These calculated values have been blurred a little, so none is exact

approximate hybrid DFT (HSE06) gives a Ba-on-Hf substitution complexed with a La-on-Hf substitution in monoclinic HfO2 (remark: the host may rearrange around Ba_Hf–La_Hf(-1); the host may rearrange around Ba_Hf(0)) a binding energy (> 0 is attractive) for (Ba_{Hf}–La_{Hf})^1- formed from Ba_{Hf}^0 + La_{Hf}^1- of 0.5 eV.